Machine-learning estimates, not calculations

| crystal | functional | remark | interfacial work of separation [J/m²] |
|---|---|---|---|
| Fddd TiGe2(010) on Pnma ThS2(001) | surrogate r2SCAN+rVV10 | this method failed a lab check: work of separation | 1.1 |
| SrSn(001) [Cmcm] with an Ag3Sn(100) [Pmmn] overlayer | surrogate r2SCAN+rVV10 | - | 1.2 |
| TaRu(110) [P4/mmm] with a Cu(100) [Fm-3m] overlayer | surrogate r2SCAN+rVV10 | - | 3.9 |
| Pbcn FeAl3Si2(001) on P4/nmm LaCuOSe(100) | surrogate r2SCAN+rVV10 | this method failed a lab check: work of separation | 1.8 |